Estimates from a network trained on simulations for possibly hypothetical materials.

amorphous Si52Ge20Li18Ca10 oxide / ML-r²SCAN+rVV10 (remark: a learned potential made the glass) / energy of formation -2.7 eV atom⁻¹
melt-quenched amorphous Y2O3–Al2O3–HfO2 (28.7 mol% Y2O3, 26.4 mol% Al2O3, 45 mol% HfO2) / ML-r²SCAN+rVV10 (remark: a learned potential made the glass) / energy of formation -3.6 eV atom⁻¹
melt-quenched amorphous Hf0.67Si0.2Zr0.13O0.84N0.77 / ML-r²SCAN+rVV10 (remark: a learned potential made the glass) / energy of formation -2.6 eV atom⁻¹
melt-quenched amorphous SiO2–Lu2O3 (71 mol% SiO2, 29 mol% Lu2O3) / ML-r²SCAN+rVV10 (remark: a learned potential made the glass) / energy of formation -3.3 eV atom⁻¹
melt-quenched amorphous Zr46P30H24 (at.%, 2.139 g/cc) / ML-r²SCAN+rVV10 (remark: a learned potential made the glass) / energy of formation -1.0 eV atom⁻¹
melt-quenched amorphous In2O3–GeO2–TiO2 (55 mol% In2O3, 27.9 mol% GeO2, 17.1 mol% TiO2) / ML-r²SCAN+rVV10 (remark: a learned potential made the glass) / energy of formation -2.0 eV atom⁻¹
melt-quenched amorphous Hf0.44Al0.29Si0.17Zr0.1O1.28N0.38 / ML-r²SCAN+rVV10 (remark: a learned potential made the glass) / energy of formation -3.0 eV atom⁻¹
melt-quenched amorphous Bi21P15S64 (at.%) / ML-r²SCAN+rVV10 (remark: a learned potential made the glass) / energy of formation -0.2 eV atom⁻¹
melt-quenched amorphous Si9As3Te56S32 (at.%) / ML-r²SCAN+rVV10 (remark: a learned potential made the glass) / energy of formation -0.1 eV atom⁻¹
melt-quenched amorphous Al9B37P54 (at.%) / ML-DFT-r2SCAN (remark: a learned potential made the glass) / energy of formation -0.2 eV atom⁻¹
a-Cu37Al37Hf26 (at.%) / ML-DFT-r2SCAN (remark: a learned potential made the glass) / energy of formation -0.2 eV atom⁻¹
amorphous Ta44Sr34Y13Al9 oxide / ML-r²SCAN+rVV10 (remark: a learned potential made the glass) / energy of formation -3.3 eV atom⁻¹